Estimates from a network trained on simulations for known or invented materials (not first-principles results):

formula; symmetry; theory; result
Ca4Al12ZnNiPd2; #71; ML-DFT (r2SCAN); bare conduction-electron plasma energy E_p 3.9 eV
Hf3Au5B2; #40; ML-DFT (r2SCAN); estimated E_g (with SOC) 0.0 eV